At the ML-r2SCAN+U level, MnMgLa2O6 (No. 148) (300 K) shows a median free path (heat carriers) of 2.79 nm.
At the ML-r2SCAN+U level, W2PtCu2Mn2O11 (No. 173) (300 K) shows a median free path (heat carriers) of 21.5 nm.